Estimates, from a fitted model

# ML-estimated band gap [electron-volts]; ML-estimated melting point [K]; ML-estimated modulus of elasticity [GPa]; ML-estimated thermal conductivity [W/m·K]
Na3Ca3InFe6P8 = 0.42, 1300, 100, 3.44
Cd0.25Ba0.75S = 3.1, 1700, 61, 1.36
HoSbTe5O7 = 2.4, 1100, 62, 1.31
Sn0.99Cu0.01O2 = 3.8, 2100, 260, 80
Cs1.8Rb0.2Se = 3.1, 900, 15, 0.53
Lu0.32Er0.68VSe4 = 0.74, 1400, 54, 1.28
CuN2C1.98O0.02S2 = 1.3, 510, 22, 3.33
GdAs2 = 0.57, 1600, 110, 2.29